Surrogate-model predictions

According to ML-estimated r2SCAN+rVV10, LiOH(001) [P4/nmm] covered by ZrRh3(100) [Pm-3m] (remark: this method failed a lab check: work of separation) has an interfacial work of separation of 0.7 J/m^2.
At the ML-estimated r2SCAN+rVV10 level, Fe4N(100) [Pm-3m] covered by LaCu2(10-10) [P6/mmm] shows an interfacial work of separation of 3.62 J/m^2.
At the ML-estimated r2SCAN+rVV10 level, Sr2Sn(001) [Pnma] covered by Pt2Si(112) [I4/mmm] (remark: this method failed a lab check: work of separation) shows an interfacial work of separation of 2.17 J/m^2.
According to ML-estimated r2SCAN+rVV10, Fm-3m TaC(100) on Fm-3m Co2FeAl(100) has an interfacial work of separation of 3.16 J/m^2.
According to ML-estimated r2SCAN+rVV10, RbSmS2(10-14) [R-3m] covered by CrO2(110) [P42/mnm] (remark: this method failed a lab check: work of separation) has an interfacial work of separation of 0.97 J/m^2.
At the ML-estimated r2SCAN+rVV10 level, YSi2(11-20) [P6/mmm] covered by RuB2(100) [Pmmn] shows an interfacial work of separation of 2.4 J/m^2.
According to ML-estimated r2SCAN+rVV10, BaMoO4(001) [I41/a] covered by Al5C3N(0001) [P63/mmc] has an interfacial work of separation of 0.79 J/m^2.
At the ML-estimated r2SCAN+rVV10 level, ZnF2(101) [P42/mnm] covered by AlPO4(10-10) [P3121] shows an interfacial work of separation of 1.1 J/m^2.
According to ML-estimated r2SCAN+rVV10, NbAs(001) [I41md] covered by Cu15Si4(100) [I-43d] has an interfacial work of separation of 3.86 J/m^2.
At the ML-estimated r2SCAN+rVV10 level, the Rh(001)/anti-rutile-structured Ti2N(110) interface (remark: this method has passed no lab check, and failed one on pairs that react) shows an interfacial work of separation of 4.89 J/m^2.
According to ML-estimated r2SCAN+rVV10, Ba2Nb5O9(001) [P4/mmm] covered by ZrSi2(001) [Cmcm] has an interfacial work of separation of 1.29 J/m^2.
According to ML-estimated r2SCAN+rVV10, the Sr(001)/rhombohedral perovskite-structured LaAlO3(11−20) interface (remark: this method failed a lab check: a work of adhesion's change between two substrates) has an interfacial work of separation of 0.92 J/m^2.
At the ML-estimated r2SCAN+rVV10 level, LaSeF(10-14) [P63/mmc] covered by NiAl(110) [Pm-3m] (remark: this method failed a lab check: work of separation) shows an interfacial work of separation of 1.09 J/m^2.
At the ML-estimated r2SCAN+rVV10 level, Pm-3m Ti3AlC(111) on P3112 V6C5(0001) shows an interfacial work of separation of 5.95 J/m^2.
According to ML-estimated r2SCAN+rVV10, TiTe2(0001) [P-3m1] covered by V3Sn(111) [Pm-3n] has an interfacial work of separation of 1.69 J/m^2.
According to ML-estimated r2SCAN+rVV10, Fm-3m RbCl(100) on Pbcn AlTaO4(010) has an interfacial work of separation of 0.88 J/m^2.
At the ML-estimated r2SCAN+rVV10 level, BeO(0001)B [P63mc] covered by PbTe(111) [Fm-3m] shows an interfacial work of separation of 0.55 J/m^2.
At the ML-estimated r2SCAN+rVV10 level, P63/mcm Ta5N6(10-10) on I-4 Ti3Ge(110) shows an interfacial work of separation of 4.11 J/m^2.
At the ML-estimated r2SCAN+rVV10 level, P63/mcm Y5Si3(0001) on Fddd TiSi2(001) shows an interfacial work of separation of 2.44 J/m^2.
At the ML-estimated r2SCAN+rVV10 level, BiOI(001) [P4/nmm] covered by Pd3Sn(100) [Pm-3m] (remark: this method failed a lab check: work of separation) shows an interfacial work of separation of 1.03 J/m^2.
At the ML-estimated r2SCAN+rVV10 level, Ba5Ta4O15(0001) [P-3m1] covered by TiSi(110) [Pnma] (remark: this method failed a lab check: work of separation) shows an interfacial work of separation of 0.99 J/m^2.
According to ML-estimated r2SCAN+rVV10, CdF2(111) [Fm-3m] covered by CaPtF6(01-12) [R-3] has an interfacial work of separation of 0.57 J/m^2.
At the ML-estimated r2SCAN+rVV10 level, YPO4(110) [I41/amd] covered by LaCuO2(01-12) [R-3m] shows an interfacial work of separation of 0.76 J/m^2.
According to ML-estimated r2SCAN+rVV10, PbTe(110) [Fm-3m] covered by Bi2GeO5(100) [Cmc21] has an interfacial work of separation of 0.48 J/m^2.